orthorhombic AlGaN$_2$(010) [wurtzite (10-10)]/hexagonal WSe$_2$(0001) stack by ML-r²SCAN+rVV10 with HSE06 band edges → band offset VBM(film) − VBM(substrate) -1.57 eV
La$_{0.5}$Y$_{0.5}$ScO$_3$/LaAl$_{0.5}$Sc$_{0.5}$O$_3$ interface, strained to LaScO$_3$ (001) by an ML model of a dielectric-dependent hybrid + SOC (remark: this method failed a lab check) → band offset CBM(second layer) − CBM(first layer) 0.02 eV
ordered MgSe$_{0.5}$S$_{0.5}$ (space group R3m), F$_{\mathrm{S}}$ by ML-HSE06 (remark: further charges may be stable) → (+/0) level relative to the valence band maximum 3.12 eV
Cd$_3$Ta/amorphous HfO$_2$, with 2 interfacial O atoms per nm² by ML-r²SCAN (remark: a learned potential made the glass; this method failed a lab check) → EWF 4.11 eV
CaLa$_2$CeO$_6$ (space group R3) by ML-r²SCAN → hole effective mass m$_p$* 5.0 m_e
a-Li$_2$O-SiO$_2$-Al$_2$O$_3$ (30 mol% Li$_2$O and 12.9 mol% Al$_2$O$_3$, balance SiO$_2$) by ML-r²SCAN (remark: a learned potential made the glass) → low-frequency dielectric constant 6.29
Ba$_2$Mg$_2$As$_2$O (space group C2/m) by ML-r²SCAN → incompressibility 49.5 GPa
Zr$_2$Sn$_2$C (space group P$\bar{3}$m1) by ML-r²SCAN (remark: without LO-TO splitting) → highest Γ-point phonon frequency 512 cm^-1
a-Al$_2$O$_3$-ZrO$_2$-CaO (28.8 mol% ZrO$_2$ and 19.7 mol% CaO, balance Al$_2$O$_3$) by ML-r²SCAN with HSE06's shift (remark: a learned potential made the glass; this method failed a lab check) → predicted Tauc gap 5.64 eV
monoclinic Nb$_2$O$_5$(111) with an orthorhombic YF$_3$(010) overlayer by ML-r²SCAN+rVV10 (remark: this method failed a lab check) → separation work 0.78 J m-2
Hf4CuSi4 on 6H-SiC(0001) by ML-r²SCAN with HSE06 band edges (remark: this method failed a lab check) → Φ$_{Bn}$ 0.74 eV
In$_{0.3125}$Ga$_{0.6875}$Sb/MgSe$_{0.8125}$Te$_{0.1875}$ interface, strained to InP (001) by ML-HSE06 + SOC (remark: this method failed a lab check) → band offset VBM(first layer) − VBM(second layer) 2.23 eV